Surrogate-model predictions

ferroelectric orthorhombic HfO<sub>2</sub>, complex of an interstitial copper atom and an oxygen vacancy defect by surrogate HSE (remark: shallow levels aren't counted) => E<sub>c</sub> − ε(+/-) 1.11 eV
sinoite (N<sub>2</sub>OSi<sub>2</sub>), complex of a substitutional molybdenum impurity at the silicon site and a substitutional arsenic impurity at the oxygen site by ML-predicted HSE (remark: shallow levels aren't counted) => E<sub>c</sub> − ε(-/2-) 0.86 eV
h-BN (P6<sub>3</sub>/mmc), complex of a substitutional lanthanum impurity at the boron site and a substitutional calcium impurity at the boron site by surrogate HSE (remark: shallow levels aren't counted) => E<sub>c</sub> − ε(+/0) 3.74 eV
beta-N<sub>4</sub>Si<sub>3</sub>, complex of a substitutional tin impurity at the silicon site and a substitutional aluminum impurity at the silicon site by ML-predicted HSE (remark: shallow levels aren't counted) => E<sub>c</sub> − ε(-/3-) 1.14 eV
rutile (O<sub>2</sub>Ti), complex of a titanium vacancy defect and a substitutional manganese impurity at the titanium site by ML-predicted HSE (remark: shallow levels aren't counted) => E<sub>c</sub> − ε(2+/+) 2.96 eV
monoclinic O<sub>2</sub>Zr, complex of an interstitial lithium atom and a substitutional barium impurity at the zirconium site by ML-estimated HSE (remark: shallow levels aren't counted) => E<sub>c</sub> − ε(+/-) 3.75 eV
β-Ga<sub>2</sub>O<sub>3</sub> (C2/m), complex of a substitutional sodium impurity at the gallium site and a substitutional silver impurity at the gallium site by ML-estimated HSE (remark: shallow levels aren't counted) => E<sub>c</sub> − ε(2-/3-) 1.8 eV
hexagonal La<sub>2</sub>O<sub>3</sub> (P-3m1), complex of a substitutional sodium impurity at the lanthanum site and a substitutional carbon impurity at the oxygen site by surrogate HSE (remark: shallow levels aren't counted) => E<sub>c</sub> − ε(2+/0) 1.97 eV
TeZn, complex of a substitutional scandium impurity at the zinc site and a substitutional cadmium impurity at the zinc site by estimated HSE (remark: shallow levels aren't counted) => E<sub>c</sub> − ε(+/-) 0.23 eV
C-type O<sub>3</sub>Sc<sub>2</sub>, complex of an interstitial sodium atom and an oxygen vacancy defect by estimated HSE (remark: shallow levels aren't counted) => E<sub>c</sub> − ε(+/0) 0.76 eV